None of the values below was calculated or measured; each is a machine-learned estimate of what the named method would yield. Some random noise has been added.

Result for an extra Ag atom between lattice sites sitting between the Yb film and the Si(001) surface (remark: an idealized interface), ML-r2SCAN level, bulk-to-interface transfer energy (dopant energy at the best interface site minus that in the semiconductor): -3.4 eV.
Within the ML-r2SCAN approximation, the dopant segregation energy for interstitial Na at the buried interface of amorphous Al0.6Hf0.4O1.7-covered SiGe(001) (remark: an idealized interface; a learned potential made the glass) takes the value -2.6 eV.
For the solute segregation energy (energy with the dopant at its preferred interface site less that with it in the semiconductor) for Sn at a site normally held by Si at the interface between WGe2 and Si(001) (remark: an idealized interface), the ML-r2SCAN value is -0.71 eV.
The ML-r2SCAN value of the segregation energy per dopant atom for an interface between NbGe2 and SiGe(110) containing a single S atom replacing Si (remark: an idealized interface) is about -2.5 eV.
[ML-r2SCAN] The segregation energy (dopant energy at the best interface site minus that inside the semiconductor) for Ru at an interstitial site located at the Si(110)/NiP (relaxed from COD 1537574) boundary (remark: an idealized interface) is -1.67 eV.
As for an extra Ti atom between lattice sites at the Si(001) face beneath a layer of Sc (remark: an idealized interface), the segregation energy per dopant atom with ML-r2SCAN comes out at -1.83 eV.
For the W interstitial located at the Si(110)/Be5Au boundary (remark: an idealized interface), ML-r2SCAN gives the segregation energy (dopant energy at the best interface site minus that inside the semiconductor) as -1.9 eV.
The entry for amorphous Y0.8Sr0.2O1.4 on Si(001) with an interstitial Cr atom at the interface (remark: an idealized interface; a learned potential made the glass) records the ML-r2SCAN segregation energy (negative when the best interface site is more stable than a site inside the semiconductor) as 0.2 eV.
Evaluating the interfacial segregation energy for Tl on Si(001) with a substitutional C atom at the interface (remark: an idealized interface) with ML-r2SCAN gives -0.2 eV.
Going by ML-r2SCAN, the interfacial segregation energy (energy at the preferred interface site, taking the semiconductor interior as zero) for a single Sc interstitial at the plane of contact between Rh (fcc) and Si(111) (remark: an idealized interface) should be -3.69 eV.
When O at an interstitial site at the interface of Si(110) with an overlayer of Ni2Ga3 (remark: an idealized interface) is treated with ML-r2SCAN, the bulk-to-interface segregation energy is about -1.1 eV.
The energy of segregation (dopant at the optimal interface site minus dopant in the semiconductor) that ML-r2SCAN assigns to the F interstitial at the Gd5Si3/Si(111) interface (remark: an idealized interface) is -4.14 eV.
The segregation energy per dopant atom that ML-r2SCAN assigns to the Sr/Si(001) interface with a single C interstitial (remark: an idealized interface) is about -2.70 eV.
